According to ML-r2SCAN+rVV10, Ba2SF2 in I4/mmm (temperature: 300 K) has a heat-capacity-weighted relative anharmonic linewidth (% of phonon frequency) of 2.8.
At the ML-DFT (r2SCAN) level, BaAl2Ti2O8 in P-3 (temperature: 300 K) shows a heat-capacity-weighted relative anharmonic linewidth (% of phonon frequency) of 2.3.